Neural-network predictions for real and hypothetical materials:

We ran ML-r²SCAN+rVV10 on Si6H11ClNO2Rh (space group P-1) and found that its stiffness matrix element C66 is 6.3 GPa.

We ran ML-DFT-r2SCAN on YPd₂Si (yttrium palladium silicide) (space group I4₁/amd) and found that its stiffness matrix element C66 is 47.4 GPa.

When Mn₅Rh₄Au₄Si (manganese rhodium gold silicide) (space group Cmmm) is calculated with ML-DFT-r2SCAN, the stiffness matrix element C66 is 72.5 GPa.

When La₂MgFe₂Ge₅ (lanthanum magnesium iron germanide) (space group I4cm) is calculated with ML-DFT-r2SCAN, the stiffness matrix element C66 is 49.4 GPa.

We ran ML-DFT-r2SCAN on Nb₄VTe₄ (niobium vanadium telluride) (space group P2/m) and found that its stiffness matrix element C66 is 27.1 GPa.

We ran ML-DFT-r2SCAN on intermetallic NiRu₄ (space group C2/m) and found that its stiffness matrix element C66 is 182.3 GPa.

We ran ML-DFT-r2SCAN on Y₂Pt₃AuSb₄ (yttrium platinum gold antimonide) (space group Ama2) and found that its stiffness matrix element C66 is 26.3 GPa.

We ran ML-DFT-r2SCAN on intermetallic BaBeRuCu₂ (space group I-4m2) and found that its stiffness matrix element C66 is 36.9 GPa.

When BiLaPtBaO₆ (space group P-1) is calculated with ML-DFT-r2SCAN, the stiffness matrix element C66 is 53.1 GPa.

We ran ML-r²SCAN+rVV10 and r²SCAN on InAgTeS (space group I2₁2₁2₁) and found that its stiffness matrix element C66 is 20.9 GPa.

We ran ML-DFT-r2SCAN on intermetallic MgBa₅Al (space group P4/mmm) and found that its stiffness matrix element C66 is 9.0 GPa.

When Ca₈SiGe₃Pd₂₄ (space group Pmm2) is calculated with ML-DFT-r2SCAN, the stiffness matrix element C66 is 39.6 GPa.

When AlZnIr₂Ni₂Ti₂ (space group P-4m2) is calculated with ML-DFT-r2SCAN, the stiffness matrix element C66 is 29.2 GPa.

When Sc₄YLaCaS₇ (space group Pmm2) is calculated with ML-DFT-r2SCAN, the stiffness matrix element C66 is 60.2 GPa.

When La₂NiZnP₄ (lanthanum nickel zinc phosphide) (space group I-42d) is calculated with ML-DFT-r2SCAN, the stiffness matrix element C66 is 50.8 GPa.

We ran ML-DFT-r2SCAN on Ra₂PdF₈ (radium palladium fluoride) (space group P-1) and found that its stiffness matrix element C66 is 19.7 GPa.

We ran ML-r²SCAN+rVV10 on CrTiV₂O₁₀ (chromium titanium vanadium oxide) (space group P-4m2) and found that its stiffness matrix element C66 is 68.0 GPa.

When intermetallic LaZr₂Al₃ (space group Imma) is calculated with ML-DFT-r2SCAN, the stiffness matrix element C66 is 66.8 GPa.

We ran ML-DFT-r2SCAN on Ru₅P₂ (ruthenium phosphide) (space group Cmcm) and found that its stiffness matrix element C66 is 123.4 GPa.

When Fe₄In₃Cd₈SbSe₂₀ (space group P2₁2₁2₁) is calculated with ML-r²SCAN+rVV10, the stiffness matrix element C66 is 16.6 GPa.

We ran ML-DFT-r2SCAN on CaCoGe₂ (calcium cobalt germanide) (space group Cmcm) and found that its stiffness matrix element C66 is 36.9 GPa.

When intermetallic SrNi₄In₂ (space group I4/mcm) is calculated with ML-DFT-r2SCAN, the stiffness matrix element C66 is 32.5 GPa.

We ran ML-DFT-r2SCAN on Sc5Ni2Au (space group I4/mcm) and found that its stiffness matrix element C66 is 17.3 GPa.

When intermetallic Ti₅NiCo₂ (space group I4/mmm) is calculated with ML-DFT-r2SCAN, the stiffness matrix element C66 is 62.4 GPa.